Ra₂Bi₂O₇ (I4mm, no. 107), calculated at 300 K | ML-r²SCAN | median lifetime (heat carriers): 11 ps
Y₆Ru₂Bi (C2/m, no. 12) | ML-r²SCAN | resistivity times mean free path along best axis: 23 ×10⁻¹⁶ Ω m²
Cu₂ZnSi (R3̄m, no. 166) | ML-r²SCAN | bulk over shear modulus: 3.2
SrLa₄Au₅ (P4/mmm, no. 123) | ML-r²SCAN | mean interband ε2 from 800 to 2500 nm: 27
AgCa₂AuO₄ (I4̄2m, no. 121), calculated at 300 K | ML-r²SCAN | median speed (heat carriers): 2.6 km/s
Na₂(OH)I (Pnma, no. 62) | ML-r2SCAN+rVV10 | volume: 20 Å³ per atom
PbNiVO(PO₄)₂ (Pnma, no. 62) | ML-r2SCAN+U shifted to the HSE06 gap | efficiency of an ideal solar cell 0.5 μm thick by direct absorption: 1 %
interface of InₓGa₁₋ₓAs (x = 0.625) with InₓAl₁₋ₓAs (x = 0.875), pseudomorphic on InP(001) | ML-HSE06+SOC | estimated first layer's gap: 0.53 eV